Estimates for ideal, clean interfaces

formula	functional	remark	result
Pnma CaH2(011) on Immm Li2PdO2(001)	ML-predicted r2SCAN+rVV10	-	work of separation per unit area 0.99 J m⁻²
TaN(11-20) (P-62m) covered by trigonal Ta2C(0001)	ML-predicted r2SCAN+rVV10	-	work of separation per unit area 4.73 J m⁻²
Tl(0001)/ZrO2(100) (polar orthorhombic hafnia structure) stack	ML-predicted r2SCAN+rVV10	this method failed a lab check: a work of adhesion's change between two substrates	interface separation energy 0.5 J m⁻²
antifluorite Ir2P(100) covered by CrB-type NiB(111)	ML-predicted r2SCAN+rVV10	-	work of separation per unit area 5.32 J m⁻²
cubic BaNbO3(110) covered by fcc Ag(111)	ML-predicted r2SCAN+rVV10	-	work of separation per unit area 0.96 J m⁻²
orthorhombic GeSe(001) covered by orthorhombic BaAu2P4(111)	ML-predicted r2SCAN+rVV10	-	work of separation per unit area 1.12 J m⁻²
Pnma PdSi(101) on P63mc CdS(10-10)	ML-predicted r2SCAN+rVV10	this method failed a lab check: work of separation	work of separation per unit area 1.1 J m⁻²
Fm-3m Cu(111) on Fm-3m YPo(100)	ML-predicted r2SCAN+rVV10	-	work of separation per unit area 1.6 J m⁻²
Pm-3m ZrRu(100) on Im-3m W(100)	ML-predicted r2SCAN+rVV10	-	work of separation per unit area 7.51 J m⁻²
orthorhombic IrSi(010) covered by tetragonal Zr3Te(101)	ML-predicted r2SCAN+rVV10	-	work of separation per unit area 3.67 J m⁻²
Y(0001) on PbF2(111) (fluorite structure)	ML-predicted r2SCAN+rVV10	this method failed a lab check: a work of adhesion's change between two substrates	interface separation energy 2.69 J m⁻²
B2 YAg(111) covered by tetragonal CrO2(100)	ML-predicted r2SCAN+rVV10	-	work of separation per unit area 3.8 J m⁻²
C2/c Ba2ZnO3(010) on R-3m LiRhO2(10-14)	ML-predicted r2SCAN+rVV10	-	work of separation per unit area 0.77 J m⁻²
B2 TbMg(100) covered by cubic YIr2(111)	ML-predicted r2SCAN+rVV10	-	work of separation per unit area 3.38 J m⁻²
orthorhombic BaAu2P4(001) covered by fcc Pd(111)	ML-predicted r2SCAN+rVV10	this method failed a lab check: work of separation	work of separation per unit area 2.88 J m⁻²
zinc-blende AlSb(110) covered by tetragonal CoGa3(100)	ML-predicted r2SCAN+rVV10	this method failed a lab check: work of separation	work of separation per unit area 1.41 J m⁻²
cubic Ta3Al2C(100) covered by hexagonal TiSe(10-10)	ML-predicted r2SCAN+rVV10	-	work of separation per unit area 2.67 J m⁻²
chalcopyrite AgGaTe2(110) covered by cubic TiPtSn(110)	ML-predicted r2SCAN+rVV10	-	work of separation per unit area 1.84 J m⁻²
cubic CoSi2(110) covered by pyrite-type PdSb2(110)	ML-predicted r2SCAN+rVV10	-	work of separation per unit area 2.45 J m⁻²
I222 Ag2BaSnS4(100) on R-3m Sr2NI(0001)	ML-predicted r2SCAN+rVV10	-	work of separation per unit area 0.76 J m⁻²
hexagonal CdS(11-20) covered by Chevrel-phase Mo3Te4(01-12)	ML-predicted r2SCAN+rVV10	this method failed a lab check: work of separation	work of separation per unit area 0.31 J m⁻²
Zr(0001)/VB(101) (CrB type) stack	ML-predicted r2SCAN+rVV10	this method has passed no lab check, and failed one on pairs that react	interface separation energy 4.25 J m⁻²
fcc Th(111) covered by monoclinic Co2Al9(101)	ML-predicted r2SCAN+rVV10	-	work of separation per unit area 3.02 J m⁻²
hexagonal Re(10-10) covered by monoclinic Pd7Se2(001)	ML-predicted r2SCAN+rVV10	-	work of separation per unit area 3.55 J m⁻²